Values estimated by a neural network for known or invented materials.

| compound | space group | functional | resistivity times mean free path along worst axis [×10⁻¹⁶ Ω m²] |
|---|---|---|---|
| MnAg3 | Pnma | ML-DFT-r2SCAN | 21 |
| Ag3Bi | Pmma | ML-DFT-r2SCAN | 21 |
| La5Ti8Mn4Co4Sn3 | Pmma | ML-DFT-r2SCAN | 83 |
| Hf3Ga2 | P42/mnm | ML-DFT-r2SCAN | 25 |
| Hf3Al2Co2Sn | C2/m | ML-DFT-r2SCAN | 55 |
| Ca3Be2Ga6Cu17 | P-6m2 | ML-DFT-r2SCAN | 19 |
| La6Ho6Zn5Cu5Ru2 | R3m | ML-DFT-r2SCAN | 34 |
| InPtPd | I4mm | ML-DFT-r2SCAN | 13 |